# Approximate values from a learned model for real and hypothetical materials (not calculations)

amorphous Sr$_2$Y$_2$O$_5$/4H-SiC stack by ML-r2SCAN with hybrid band edges (remark: a learned potential made the glass; this method failed a lab check) => CBO (Sr$_2$Y$_2$O$_5$ relative to 4H-SiC) -0.39 eV
Fe$_2$Mg$_3$Pt$_2$ (space group C2/m) by ML-DFT (r2SCAN) => plasma frequency ω$_p$ 4.23 eV
Ge$_3$As$_2$S$_6$ (space group Cm) by ML-DFT (r2SCAN) => clamped-ion permittivity ε$_∞$ computed with the r2SCAN functional 8.9
Cs4Re6(CN)4S9 (space group P-1) by ML-r2SCAN+rVV10 => enthalpy of formation -0.61 eV atom⁻¹
(21-31)-oriented MoV$_3$O$_6$ surface (space group R-3) by ML-DFT (r2SCAN) => ionization energy 4.04 eV
(0 1 0)-oriented TiIr$_7$O$_{16}$ surface (space group Immm) by ML-DFT (r2SCAN) => γ$_{surf}$ 1.58 J/m2
BaRu(AsS$_4$)$_2$ (space group P6$_3$mc) by ML-DFT (r2SCAN) => m$_h$ 2.86 m0
AgAl5S8 (space group F-43m), at 300 K by ML-DFT (r2SCAN) => lattice thermal conductivity κ$_{pure}$ of isotopically pure material 3.4 W/m·K